| compound | symmetry | case | theory | result |
|---|---|---|---|---|
| UFeLu | Amm2 | (140) surface | ML-r2SCAN meta-GGA | surface energy γ 1.40 J/m^2 |
| BaNiPt(112) | Pnma | - | ML-r2SCAN meta-GGA | E_vac − EF 2.61 eV |